Neural-network predictions for known or invented materials (not first-principles results)

At the ML-r²SCAN+rVV10 level, Fd-3m LaNi2(111) on Pnma Sr2Si(100) (remark: this method failed a lab check) shows a work of separation per unit area of 1.48 J m-2.
According to an ML model of a learned potential, glassy Ba0.62Si0.35Ti0.03O0.95N0.28 has a density (d) of 4.51 g/cc.
According to ML-r2SCAN, the Sr3Pt7Ag2(0001) surface in R-3m has a WF of 2.77 eV.
According to an ML model of a learned potential, glassy Si0.72Ti0.28O1.38N0.41 has a density (d) of 2.80 g/cc.